ML estimates.

| Compound | Theory | Remark | Energy of formation [eV per atom] |
|---|---|---|---|
| amorphous bismuth-selenium (40 at.% Bi and 60 at.% Se) | ML-r2SCAN+rVV10 | a learned potential made the glass | -0.29 |
| amorphous In0.63Ga0.29Si0.08Ox | ML-r2SCAN+rVV10 | a learned potential made the glass | -1.95 |
| amorphous Hf0.37Zr0.35Lu0.28Ox | ML-r2SCAN+rVV10 | a learned potential made the glass | -3.73 |
| amorphous silicon zirconium oxynitride (Si0.66Zr0.34O0.724N0.85) | ML-r2SCAN+rVV10 | a learned potential made the glass | -2.09 |